A fitted model's guesses for real and hypothetical materials (not simulated directly):

We ran ML-r2SCAN+rVV10 on triclinic CsNi₂S₃ in P1̄ and found that its mh is 5.1 m0.

We ran ML-r²SCAN on tetragonal Hf₂Zn₂Al in P4/mmm and found that its formation energy is -0.30 eV per atom.

We ran ML-r²SCAN on tetragonal Pd₂RhO₆ in P4₂/mnm and found that its unscreened plasma frequency is 1.59 eV.

When YB2 on Si(111) is calculated with ML-r²SCAN, the interfacial energy is 0.81 J/m².

We ran ML-r²SCAN on orthorhombic SrPtIn₂ in Cmcm and found that its average linear thermal expansivity at T = 300 K is 15.5 ×10⁻⁶ K⁻¹.

When a dilute Cu solute in bcc Ag is calculated with ML-r²SCAN, the heat of solution with respect to the pure elemental solute is 0.42 eV.

We ran ML-r²SCAN on tetragonal GdZr₄Os₅ in P4/mmm and found that its K0 is 195 GPa.

When the A15 W(100)/Cu₃NbSe₄(100) interface is calculated with ML-r2SCAN+rVV10 (remark: this method failed a lab check), the interfacial work of separation is 2.21 J/m².

We ran ML-r2SCAN+rVV10 with HSE06 band edges on PtSe₂ monolayer supported on Ti(101̄0) (remark: this method failed a lab check) and found that its electron Schottky barrier is 1.77 eV.

We ran ML-r²SCAN on orthorhombic Sr₂IrSi in Amm2 and found that its estimated band gap is 0.00 eV.

We ran ML-r²SCAN on Mg5Mn2Ag4Au2 in I4/m and found that its K0 is 81 GPa.

When monolayer MoTe2 on Re(0001) is calculated with ML-r2SCAN+rVV10, the unrelaxed separation energy per unit area is 1.42 J/m².